{"compound": "NaSr3SbO6", "space_group": "R-3c, no. 167", "method": "ML-DFT-r2SCAN", "width of the largest phonon bandgap [cm⁻¹]": 36}
{"compound": "La7Nb7SiO23", "space_group": "Pnma, no. 62", "method": "ML-DFT-r2SCAN", "width of the largest phonon bandgap [cm⁻¹]": 38}
{"compound": "Zn5Sn2Ge3As5P5", "space_group": "R3, no. 146", "method": "ML-DFT-r2SCAN", "width of the largest phonon bandgap [cm⁻¹]": 36}
{"compound": "Pt5ZnSe", "space_group": "Pmm2", "method": "ML-DFT-r2SCAN", "width of the largest phonon bandgap [cm⁻¹]": 7}
{"compound": "ordered As2Te1.5Se1.5", "space_group": "Cm, no. 8", "method": "ML-r2SCAN+rVV10", "width of the largest phonon bandgap [cm⁻¹]": 4}
{"compound": "NdAlS3", "space_group": "Pnma, no. 62", "method": "ML-DFT-r2SCAN", "width of the largest phonon bandgap [cm⁻¹]": 1}
{"compound": "Mg2Al2O5", "space_group": "Cmcm", "method": "ML-DFT-r2SCAN", "width of the largest phonon bandgap [cm⁻¹]": 1}
{"compound": "Mn9Co7In14", "space_group": "Fm-3m", "method": "ML-DFT-r2SCAN", "width of the largest phonon bandgap [cm⁻¹]": 7}